A fitted model's guesses for materials that may not exist (not simulated directly)

ML-HSE06 hybrid DFT run on Na2ZnN2H2 (Pbcn) finished: estimated energy gap = 2.51 eV
ML-HSE06 hybrid DFT run on Ba7Ag(BO3)6 (P-1) finished: estimated energy gap = 1.22 eV
ML-evGW0 run on Sr3Sn2O7 (P2) finished: estimated energy gap = 4.99 eV
ML-HSE06 hybrid DFT run on Ba3Sr3Tb2Rh2O12 (Cmm2) (remark: 4f levels left out) finished: estimated energy gap = 3.14 eV
ML-HSE06 hybrid DFT run on B2Al5IrO12 (P-1) finished: estimated energy gap = 4.67 eV
an ML model of an optimally tuned hybrid with spin-orbit coupling run on KC3O4N3 (P21) finished: estimated energy gap = 3.65 eV
ML-HSE06 hybrid DFT run on Ba4AsSe3 (Pm-3m) finished: estimated energy gap = 0.00 eV
ML-HSE06 hybrid DFT run on K3La(AsO4)2 (P2_1) finished: estimated energy gap = 6.01 eV
ML-HSE06 hybrid DFT run on Ca2PbSnTi2O10 (P-1) finished: estimated energy gap = 3.68 eV
ML-HSE06 hybrid DFT run on Tl11AgNb3IO28 (P2) finished: estimated energy gap = 0.97 eV
ML-DD-RSH-CAM with spin-orbit coupling run on AgMgAlS3 (C222_1) finished: estimated energy gap = 4.29 eV
ML-HSE06 hybrid DFT run on U4Ni3S16 (C2/m) finished: estimated energy gap = 0.59 eV
ML-HSE06 hybrid DFT run on Ga4O3N2 (Cmcm) finished: estimated energy gap = 2.95 eV
ML-evGW0 run on PbSeO3 (P63/mmc) finished: estimated energy gap = 4.53 eV
ML-HSE06 hybrid DFT run on PtS (P2_12_12_1) finished: estimated energy gap = 1.24 eV
ML-HSE06 hybrid DFT run on CaZr3ON3 (Pm-3m) finished: estimated energy gap = 0.00 eV
ML-HSE06 hybrid DFT run on C7H19CoN12 (P-1) finished: estimated energy gap = 4.13 eV
ML-HSE06+D3 run on PbTi11S24 (R-3) finished: estimated energy gap = 0.55 eV
ML-HSE06 hybrid DFT run on Ba6Ca2Pa6Sn12O35 (P-1) finished: estimated energy gap = 2.54 eV
ML-HSE06 hybrid DFT run on Ca2GaScTe5 (Cmc2_1) finished: estimated energy gap = 1.27 eV
ML-HSE06 hybrid DFT run on C11H9AgCl4N2O2 (P2_1) finished: estimated energy gap = 3.50 eV
ML-HSE06 hybrid DFT run on Tl3Y3ThS8 (R-3m) finished: estimated energy gap = 2.27 eV
ML-HSE06 hybrid DFT run on CsSrTiFe3Cl14 (P2_1) finished: estimated energy gap = 1.91 eV
ML-HSE06+D3 run on MgCu2BeGe4N8 (P-4) finished: estimated energy gap = 1.12 eV
ML-DD-RSH-CAM with spin-orbit coupling run on LuAg4BiCl10 (C2/c) finished: estimated energy gap = 4.78 eV
ML-HSE06 hybrid DFT run on Cs2TeO3 (C2/m) finished: estimated energy gap = 4.79 eV
ML-HSE06 hybrid DFT run on GeMgC2S4 (I-4) finished: estimated energy gap = 2.51 eV
ML-HSE06 hybrid DFT run on Ag2MgGeS4 (Pmn21) finished: estimated energy gap = 2.25 eV
ML-HSE06 hybrid DFT run on CoInICl4 (P-1) finished: estimated energy gap = 3.20 eV
ML-HSE06 hybrid DFT run on Sr3MnH7 (P6_3/mmc) finished: estimated energy gap = 2.66 eV
ML-DD-r2SCANH with spin-orbit coupling run on BeTiF6 (R-3) finished: estimated energy gap = 10.11 eV
ML-HSE06 hybrid DFT run on Zn2MoSiN4 (I-43m) finished: estimated energy gap = 1.10 eV